Estimates for ideal, clean interfaces

TiW(100) [bcc (100)]/Mo2GaC(0001) stack | ML-r²SCAN+rVV10 | separation work: 4.8 J/m2
Pm-3m ScRh3(110) on P21/m PbTi3O7(100) | ML-r²SCAN+rVV10 (remark: this method failed a lab check: work of separation) | separation work: 2.1 J/m2
PaIr3(111)/AlAs(110) stack | ML-r²SCAN+rVV10 (remark: this method failed a lab check: work of separation) | separation work: 2.5 J/m2
LuIr2(111)/CoPt(101) stack | ML-r²SCAN+rVV10 | separation work: 4.2 J/m2
Ag3Sn(001)/Sm(0001) stack | ML-r²SCAN+rVV10 | separation work: 2.4 J/m2
ε-GaSe(0001)/SrMg2As2(0001) stack | ML-r²SCAN+rVV10 | separation work: 0.3 J/m2
F-43m GaSb(110) on R-3m GaGeTe(0001) | ML-r²SCAN+rVV10 | separation work: 0.2 J/m2
In(101)/K2SiF6(110) stack | ML-r²SCAN+rVV10 (remark: this method failed a lab check: work of separation) | separation work: 0.2 J/m2
AlSb(111)B/CaGa4O7(20-1) stack | ML-r²SCAN+rVV10 | separation work: 2.2 J/m2
I4/mcm TiSb2(112) on P-3m1 Mg3Sb2(01-11) | ML-r²SCAN+rVV10 (remark: this method failed a lab check: work of separation) | separation work: 0.8 J/m2
TiC(100)/FeSi(100) stack | ML-r²SCAN+rVV10 (remark: this method failed a lab check: work of separation) | separation work: 3.9 J/m2
R32 Ni3Se2(10-11) on Pnma GeS(100) | ML-r²SCAN+rVV10 (remark: this method failed a lab check: work of separation) | separation work: 0.5 J/m2
La10Si8O3(10-10)/BaMg2As2(10-11) stack | ML-r²SCAN+rVV10 (remark: this method failed a lab check: work of separation) | separation work: 1.1 J/m2
Cu(100)/CuAu(001) stack | ML-r²SCAN+rVV10 | separation work: 3.4 J/m2
NiAl(110)/BeSiN2(010) stack | ML-r²SCAN+rVV10 (remark: this method failed a lab check: work of separation) | separation work: 2 J/m2
HoTl(100)/Cu(110) stack | ML-r²SCAN+rVV10 | separation work: 3.3 J/m2
SrTiO3(100)/ZnGeAs2(110) stack | ML-r²SCAN+rVV10 | separation work: 0.6 J/m2
Ti2N(111)/CuAu(001) stack | ML-r²SCAN+rVV10 | separation work: 3.7 J/m2
Fd-3m LaRu2(110) on I4/mcm Ir3Si(001) | ML-r²SCAN+rVV10 | separation work: 4.7 J/m2
TbAs(100)/Ba2ZnN2(101) stack | ML-r²SCAN+rVV10 (remark: this method failed a lab check: work of separation) | separation work: 0.8 J/m2
NbGe2(10-10)/PtAs2(110) stack | ML-r²SCAN+rVV10 (remark: this method failed a lab check: work of separation) | separation work: 2.3 J/m2
TaSi2(10-11)/TiSi(110) stack | ML-r²SCAN+rVV10 | separation work: 3.3 J/m2
I-42m Cu2HgGeS4(103) on R-3m Ba2PCl(0001) | ML-r²SCAN+rVV10 | separation work: 0.6 J/m2
P6/mmm AlB2(0001) on Fd-3m HfMo2(111) | ML-r²SCAN+rVV10 | separation work: 6.2 J/m2